Learned estimates of DFT results for real and hypothetical materials (not first-principles results)

We ran ML-r2SCAN+U+rVV10 on monoclinic Ni2V2S7 in C2/m, monoclinic and found that its predicted band gap is 0.1 eV.

We ran ML-r2SCAN on MnFeS3 in P21/m and found that its average linear thermal expansivity at T = 300 K is 15 ppm/°C.

When Ni and Se on each other's sites in Ni7Se4 in P21212 (charge: 0) is calculated with ML-r2SCAN, the formation energy of a close antisite pair is 2.8 eV.

We ran ML-r2SCAN+rVV10 on orthorhombic Ca3GeSe4 in Pmn21, orthorhombic and found that its predicted band gap is 2.1 eV.